Estimates, from a fitted model

For each compound: ML-estimated characteristic Debye temperature [K]; ML-estimated total thermal conductivity [W/(m K)]; ML-estimated nanoindentation hardness [gigapascals]; ML-estimated formation enthalpy [eV/atom]; ML-estimated shear modulus [GPa]
BaCuSb | 250 2.6 2.64 -0.75 31.4
Ca3YH3O6 | 440 4.1 4.04 -2.69 32.3
DyCu4Cd | 279 37 5.3 -0.24 44.8
Eu(AlS2)2 | 303 1.9 2.77 -1.76 25.0
Ba0.39K0.61Pt2N2 | 229 6.3 5.5 -0.12 34.9
SrSb2 | 203 1.3 1.80 -0.70 19.5
HfBiPt | 202 4.7 3.77 -0.72 44.6
Ti0.03Ta0.97 | 256 40 1.60 -0.02 68